Surrogate-model predictions

We ran ML-estimated DFT-HSE06 on interstitial C next to interstitial Cr in diamond cubic Si (Fd-3m) and found that its binding energy for Fermi level at the conduction band minimum (energy cost of separating the pair) is 2.08 eV. When a P-for-Al substitution paired with a Mo-for-Al substitution in rhombohedral perovskite lanthanum aluminum oxide is calculated with ML-DFT-HSE06, the binding energy for Mo_Al (q = +2) + P_Al (q = +2) -> (Mo_Al-P_Al) (q = +4) (energy cost of separating the pair) is -0.4 eV.